Estimated by a model fitted to DFT

With ML-estimated r2SCAN+rVV10, we obtain for a Rh2P (111) (Fm-3m)/Mg2V2O7 (001) (P-1) stack (remark: this method failed a lab check: work of separation) a work of separation of 1 J/m². Calculations on P63/mmc Cd(0001) on P63/m Si3N4(10-10) with ML-estimated r2SCAN+rVV10 (remark: this method failed a lab check: work of separation) yield a work of separation of 1.4 J/m². With ML-estimated r2SCAN+rVV10, we obtain for a BaMoO3 (110) (Pm-3m)/Sc3InN (100) (Pm-3m) stack a work of separation of 2.2 J/m². With ML-estimated r2SCAN+rVV10, we obtain for an YAg (111) (Pm-3m)/Cu3Au (100) (Pm-3m) stack a work of separation of 3.1 J/m². Calculations on a Ni (111) (Fm-3m)/Pd2Si (0001) (P-62m) stack with ML-estimated r2SCAN+rVV10 yield a work of separation of 3.8 J/m². With ML-estimated r2SCAN+rVV10, we obtain for a Nb3B2 (110) (P4/mbm)/TmMg (110) (Pm-3m) stack a work of separation of 3.6 J/m². With ML-estimated r2SCAN+rVV10, we obtain for a WSi2 (001) (I4/mmm)/YOF (0001) (R-3m) stack (remark: this method failed a lab check: work of separation) a work of separation of 0.5 J/m². Calculations on an YSi (111) (Cmcm)/ZnSiAs2 (100) (I-42d) stack with ML-estimated r2SCAN+rVV10 (remark: this method failed a lab check: work of separation) yield a work of separation of 1.1 J/m². Calculations on a B (10-11) (R-3m)/Fe2O3 (0001) (R-3c) stack with ML-estimated r2SCAN+rVV10 yield a work of separation of 3.7 J/m². Calculations on an AuSn4 (001) (Ccce)/Bi3Se4 (0001) (R-3m) stack with ML-estimated r2SCAN+rVV10 yield a work of separation of 0.3 J/m². With ML-estimated r2SCAN+rVV10, we obtain for a Cr2AlC (0001) (P6_3/mmc)/MoS2 (0001) (P6_3/mmc) stack (remark: this method failed a lab check: work of separation) a work of separation of 1.9 J/m². With ML-estimated r2SCAN+rVV10, we obtain for a Cu2CdSnS4 (001) (I-42m)/NaCl (100) (Fm-3m) stack a work of separation of 0.4 J/m². Calculations on a Mo3Ga (110) (Pm-3n)/W (110) (Im-3m) stack with ML-estimated r2SCAN+rVV10 yield a work of separation of 5.2 J/m². Calculations on Co(0001) on N-ended TaN(0001) (tungsten carbide structure) with ML-estimated r2SCAN+rVV10 (remark: this method has passed no lab check, and failed one on pairs that react) yield a work of separation of 3.7 J/m². With ML-estimated r2SCAN+rVV10, we obtain for a Pd (111)/NiSi (210) stack (remark: this method has passed no lab check, and failed one on pairs that react) a work of separation of 3.9 J/m². With ML-estimated r2SCAN+rVV10, we obtain for an Ag (100) (Fm-3m)/ThRh3 (100) (Pm-3m) stack a work of separation of 3.6 J/m². With ML-estimated r2SCAN+rVV10, we obtain for a TiSi (210) (Pnma)/Nb3S4 (10-10) (P6_3/m) stack a work of separation of 1.6 J/m². With ML-estimated r2SCAN+rVV10, we obtain for a Ta3S2 (010) (Aem2)/IrO2 (100) (P4_2/mnm) stack a work of separation of 2.2 J/m². Calculations on a ZrSiSe (001) (P4/nmm)/PdHg (101) (P4/mmm) stack with ML-estimated r2SCAN+rVV10 yield a work of separation of 0.7 J/m². With ML-estimated r2SCAN+rVV10, we obtain for a Si (110) (Fd-3m)/TbNiSb (110) (F-43m) stack a work of separation of 2.1 J/m². With ML-estimated r2SCAN+rVV10, we obtain for a PbF2 (111) (Fm-3m)/CdSe (0001)B (P6_3mc) stack a work of separation of 0.6 J/m². Calculations on P42/mnm SnO2(100) on Fm-3m AgBr(110) with ML-estimated r2SCAN+rVV10 yield a work of separation of 0.8 J/m². Calculations on a V (110) (Im-3m)/LaScO3 (100) (Pnma) stack with ML-estimated r2SCAN+rVV10 (remark: this method failed a lab check: work of separation) yield a work of separation of 2.6 J/m². Calculations on P63/mmc AuSn(0001) on Pnma GeS(100) with ML-estimated r2SCAN+rVV10 (remark: this method failed a lab check: work of separation) yield a work of separation of 0.9 J/m². Calculations on a HfRu (100) (Pm-3m)/SrSn2As2 (0001) (R-3m) stack with ML-estimated r2SCAN+rVV10 yield a work of separation of 2.4 J/m². Calculations on an Au (110) (Fm-3m)/BiS2 (10-1) (C2/m) stack with ML-estimated r2SCAN+rVV10 (remark: this method failed a lab check: work of separation) yield a work of separation of 1.2 J/m². With ML-estimated r2SCAN+rVV10, we obtain for an AlTi4N3 (0001) (P6_3/mmc)/FeCo (110) (Pm-3m) stack a work of separation of 5.1 J/m². With ML-estimated r2SCAN+rVV10, we obtain for a Ru2Si (001) (Pnma)/CuAlSe2 (110) (I-42d) stack (remark: this method failed a lab check: work of separation) a work of separation of 2 J/m². Calculations on a TbHg (100) (Pm-3m)/IrGe (001) (Pnma) stack with ML-estimated r2SCAN+rVV10 yield a work of separation of 3.7 J/m². With ML-estimated r2SCAN+rVV10, we obtain for an Ag (111) (Fm-3m)/CsCl (110) (Pm-3m) stack (remark: this method failed a lab check: work of separation) a work of separation of 0.4 J/m². With ML-estimated r2SCAN+rVV10, we obtain for Fm-3m Cu(111) on R32 Ni3Se2(11-20) a work of separation of 3 J/m². With ML-estimated r2SCAN+rVV10, we obtain for an AgI (110) (F-43m)/PbTe (110) (Fm-3m) stack a work of separation of 0.6 J/m².